Machine-learning estimates, not calculations

Pm-3m ThRh3(100) on P6/mmm SrAg5(0001) was studied in ML-estimated r2SCAN+rVV10, where its work of separation equals 3.1 J/m².
a film of P4/mmm CuAu(110) on Fm-3m MgO(100) was studied in ML-estimated r2SCAN+rVV10 (remark: this method failed a lab check: work of separation), where its work of separation equals 0.8 J/m².
Within ML-estimated r2SCAN+rVV10, I4/mcm W2B(211) on Fm-3m Th(100) is found to have a work of separation of 3.71 J/m².
Within ML-estimated r2SCAN+rVV10, a film of P63/mmc Mg(10-10) on F-43m CdSe(110) (remark: this method failed a lab check: work of separation) is found to have a work of separation of 0.92 J/m².
a film of Fm-3m AgBr(111) on P63/mmc GaS(0001) was studied in ML-estimated r2SCAN+rVV10, where its work of separation equals 0.26 J/m².
Within ML-estimated r2SCAN+rVV10, a film of I4/mcm Co2B(110) on R-3m RbTbSe2(11-20) (remark: this method failed a lab check: work of separation) is found to have a work of separation of 1.62 J/m².
Pm-3m HoRh(100) on Pmmn Cu3Sn(001) was studied in ML-estimated r2SCAN+rVV10, where its work of separation equals 3.18 J/m².
Within ML-estimated r2SCAN+rVV10, a film of P-31m Ta2N(11-2-1) on C2/c SrAl4O7(100) (remark: this method failed a lab check: work of separation) is found to have a work of separation of 1.19 J/m².
Within ML-estimated r2SCAN+rVV10, Fm-3m TaN(100) on P42/mnm FeGa3(001) (remark: this method failed a lab check: work of separation) is found to have a work of separation of 2.26 J/m².
a film of P63mc PbI2(0001) on R3m BaTiO3(11-20) was studied in ML-estimated r2SCAN+rVV10, where its work of separation equals 0.29 J/m².
Within ML-estimated r2SCAN+rVV10, a film of Ia-3 Pr2O3(110) on P-43m Cu3TaSe4(110) is found to have a work of separation of 1.12 J/m².
a film of P63/mmc Pt2Si3(0001) on Pm-3m Ca3SnO(110) was studied in ML-estimated r2SCAN+rVV10 (remark: this method failed a lab check: work of separation), where its work of separation equals 1.84 J/m².